## Ga$_{2}$Fe$_{2}$Pr (space group I4/mmm)
ML-r²SCAN results
width of hyperbolic range: 0.000 eV

## Al$_{2}$IrGd (space group Cmcm)
ML-r²SCAN results
width of hyperbolic range: 0.000 eV

## Ir$_{2}$Sc$_{5}$ (space group C2/c)
ML-r²SCAN results
width of hyperbolic range: 0.000 eV

## Ca4Rh2Ag (space group R-3m)
ML-r²SCAN results
width of hyperbolic range: 0.000 eV

## Rh$_{2}$Sm$_{3}$Si$_{2}$ (space group Cmcm)
ML-r²SCAN results
width of hyperbolic range: 0.000 eV

## ordered YSe$_{0.25}$S$_{0.75}$ (space group P6$_{3}$/mmc)
ML-r²SCAN results
width of hyperbolic range: 0.000 eV

## Mg$_{3}$Pd$_{4}$Sr$_{2}$ (space group Cmce)
ML-r²SCAN results
width of hyperbolic range: 0.000 eV

## ScIr$_{3}$YB (space group P$\bar{6}$m2)
ML-r²SCAN results
width of hyperbolic range: 0.000 eV

## ZnRuCa (space group P$\bar{6}$2m)
ML-r²SCAN results
width of hyperbolic range: 0.000 eV

## YPdAgSi2 (space group I-4m2)
ML-r²SCAN results
width of hyperbolic range: 0.000 eV

## BaIrF2 (space group Cmcm)
ML-r²SCAN results
width of hyperbolic range: 1.147 eV

## Ca2Ag2In3Sn (space group Cm)
ML-r²SCAN results
width of hyperbolic range: 0.000 eV

## TaTiP$_{2}$ (space group P$\bar{3}$m1)
ML-r²SCAN results
width of hyperbolic range: 0.000 eV

## RuCoScAs$_{2}$ (space group C2)
ML-r²SCAN results
width of hyperbolic range: 0.000 eV

## Cu$_{5}$In$_{5}$Ti$_{3}$Mg$_{2}$ (space group Cmmm)
ML-r²SCAN results
width of hyperbolic range: 0.000 eV

## AuW2Ir3 (space group Pmmm)
ML-r²SCAN results
width of hyperbolic range: 0.000 eV